Machine-learning estimates, not calculations

1. 4H-SiC, +2 state of the Co_C-V_C pair: ML-estimated r2SCAN migration barrier 4.74 eV
2. monoclinic HfO2 [P21/c], Ca on the Hf site paired with Ca on the Hf site: surrogate HSE06 fixed-charge binding energy for Ca_Hf(0) + Ca_Hf(0) + h⁺ → Ca_Hf–Ca_Hf(+1) 0.81 eV
3. α-Al2O3 [R-3c], Cu_i defect next to the P-on-Al substitution: ML-HSE06 (remark: shallow levels aren't counted) transition level above valence band (-1/-3) 6.94 eV